Estimated by a model fitted to DFT

crystal  functional  remark  work of separation [J m-2]
I-42d ZnSnAs2(110) on Pm-3m SrZrO3(110)  ML-r2SCAN+rVV10  -  1.18
Pt2Si(101) [I4/mmm]/CuBr(111)A [F-43m]  ML-r2SCAN+rVV10  this method failed a lab check: work of separation  1.29
SrN6(001) [Fddd]/CuGaO2(01-12) [R-3m]  ML-r2SCAN+rVV10  -  0.76
TaMoN(001) [P4/nmm]/VB2(10-12) [P6/mmm]  ML-r2SCAN+rVV10  -  3.37
Ga(100) [Cmce]/MgAu(110) [Pm-3m]  ML-r2SCAN+rVV10  -  1.58
ScAl3(100) [Pm-3m]/AlAs(110) [F-43m]  ML-r2SCAN+rVV10  this method failed a lab check: work of separation  1.43
Fm-3m Fe3Si(100) on Fm-3m Pt(100)  ML-r2SCAN+rVV10  -  6.47
YB6(111) [Pm-3m]/RuAl(100) [Pm-3m]  ML-r2SCAN+rVV10  -  4.32
TaP(001) [I41md]/Si2CN4(100) [Aea2]  ML-r2SCAN+rVV10  this method failed a lab check: work of separation  3.07
Sc2C(0001) [P-3m1]/Sn(100) [I41/amd]  ML-r2SCAN+rVV10  -  2.89
GdVO4(100) [I41/amd]/LuNbO4(22-1) [C2/c]  ML-r2SCAN+rVV10  -  1.33
PrPt2(110) [Fd-3m]/YPtSb(110) [F-43m]  ML-r2SCAN+rVV10  this method failed a lab check: work of separation  2.44